{"formula": "Co5SbO8", "sg": "C2/c", "xc": "ML-r²SCAN+U", "hole effective mass [mₑ]": 4.3}
{"formula": "a-Si–Y–Al–Ta–O (24.2 at.% Si, 3.7 at.% Y, 3.4 at.% Al, 2.7 at.% Ta and 65.9 at.% O)", "xc": "ML-DFT-r2SCAN", "remark": "a learned potential made the glass", "formation energy per atom (ΔE_f) [eV atom⁻¹]": -3.02}